Estimated by a model fitted to DFT

Task: estimate the ML-DFT (r2SCAN) result for Ga_i diffusion in anatase titanium dioxide (I41/amd, tetragonal) (q = +1).
Answer: migration barrier 0.91 eV

Q: What does surrogate DFT (r2SCAN) give for Fe_i diffusion in monoclinic zirconia (P21/c, monoclinic) (q = +1)?
A: The migration barrier is 2.7 eV.

Task: estimate the surrogate DFT (r2SCAN) result for Sb_i diffusion in rutile germanium dioxide (P42/mnm, tetragonal) (q = +5).
Answer: migration barrier 2.05 eV

Task: estimate the ML-predicted DFT (r2SCAN) result for Cd_i diffusion in θ-alumina (C2/m, monoclinic) (q = +2).
Answer: migration barrier 0.8 eV